These calculated values have been blurred a little, so none is exact.

Approximate DFT-r2SCAN | Pb_Ge or Pb_Si at the Ge/Si₀.₂₅Ge₀.₇₅(001) heterointerface (1.59 x 10^14 cm^-2) (remark: the alloy is an ordered stand-in) | energy of transfer from bulk Si₀.₂₅Ge₀.₇₅ to bulk germanium | about 0.0 eV
Turning to Al replacing Si neighboring C replacing O in alpha-quartz SiO₂ (remark: Al_Si–C_O(0) has rearranged away from the named sites), the approximate DFT-HSE06 (+/0) defect level above the top of the valence band amounts to about 3.91 eV.
Modelling an interstitial H atom at the Si₀.₇₅Ge₀.₂₅-on-Si(110) interface (1.19 x 10^14 cm^-2) (remark: the alloy is an ordered stand-in) with approximate DFT-HSE06, one finds that the E(impurity in Si₀.₇₅Ge₀.₂₅) − E(impurity in Si) is 0.05 eV.
If you need the Schottky barrier height for electrons for GaN (10-10) with a NiAs₂ overlayer (remark: this method failed its lab check), approximate r²SCAN with HSE06 band edges gives about 0.8 eV.
With the approximate PBE0 functional, the (2-/3-) defect level above the top of the valence band for Ti on Hf's site next to interstitial H in HfO2 (Pca21) works out to 5.6 eV.
Estimated E(solute at interface) − E(solute in bulk In₀.₂₅Ga₀.₇₅As) for Cd substituting for Ga or In at the In₀.₂₅Ga₀.₇₅As/GaAs(001) interface (1.56 x 10^14 cm^-2) (approximate DFT-HSE06): about 0.1 eV.
For P in place of Ge or Si at the interface of Ge on Si0.25Ge0.75(001) (0.79×10¹⁴ per cm²) (remark: the alloy is an ordered stand-in), the ΔE_seg (bulk Ge → interface) at the approximate DFT-r2SCAN level of theory is about -0.05 eV.
The approximate DFT-r2SCAN value of the three-dimensional migration energy for interstitial Zn (Znᵢ) diffusion in ZrO₂ (No. 137, tetragonal, q=+2) (remark: r2SCAN's barrier changed by +0.35 eV from the smaller supercell to the larger, so it may not be converged in the cell's size; With this defect the whole of the smaller supercell can distort from the tetragonal structure, and fall in r2SCAN by 0.3 eV; The lowest form's or the saddle's largest moves, in the smaller cell and then in HSE06, add up to over 0.8 Å, so HSE06's value is less sure) is 2.61 eV.
If you need the energy of segregation from the bulk for wide sample 3 of the a-Ti₀.₅₀(Si,Ge)0.50/Si₀.₅Ge₀.₅ contact stack with S in place of Si in the film (site 7, coordination shell of 7 Ti, 2 Ge and 1 Si), approximate HSE06 with spin–orbit coupling gives -3.3 eV.
With the approximate DFT-HSE06 functional, the pairing energy (neutral defects, energy released on pairing) for the F vacancy neighboring the F vacancy in CaF₂ (No. 225) works out to about 0.7 eV.
Based on approximate r²SCAN with HSE06 band edges, the Schottky barrier height for holes for AlGaN₂ (000-1) with a Rh overlayer (remark: this method failed its lab check) is estimated at about 1.59 eV.
The value we adopt for the approximate r²SCAN+rVV10 with HSE06 band edges valence band lineup (KAs measured from BeTe) of P212121 KAs(001) on F-43m BeTe(110) is about 1.50 eV.
Our approximate DFT-HSE06 estimate of the (0/-) defect level below the bottom of the conduction band for Al replacing Zr neighboring W replacing Hf in ordered Hf₀.₅Zr₀.₅O₂ (No. 7, ordered alloy phase) is about 1.8 eV.
Approximate DFT-r2SCAN | In_Ge or In_Si at the Ge/Si(110) interface (0.8 x 10^14 cm^-2) | ΔE_seg (bulk Ge → interface) | 0.0 eV
Our approximate DFT-r2SCAN estimate of the three-dimensional migration energy for interstitial Ag (Agᵢ) diffusion in ZrO₂ (No. 14, monoclinic, q=+2, unpaired electrons: 1) is about 2.94 eV.
Going by approximate DFT-r2SCAN, the three-dimensional migration energy for Ti migration by the vacancy mechanism in GaSb (F-43m, zinc-blende, on Ga's site, paired with a vacancy of Ga, charge -2) should be about 1.74 eV.
The approximate r²SCAN (VASP, unrelaxed) functional places the energy of segregation from the bulk for S at film void site 3 (neighbors Ti ×3, Ge ×1, Si ×3) in a-Ti₀.₅₀(Si,Ge)0.50/Si₀.₅Ge₀.₅ contact stack sample #10 at about 2.63 eV.
With approximate r²SCAN (VASP, on a learned potential's structure, grain ang: 13.5, mesh ang: 32, relaxed ang: 10), the mean segregation energy ΔE_seg per point defect for a Σ3 twist (110) grain boundary in Cu with its roomy atom taken out is about -0.30 eV.
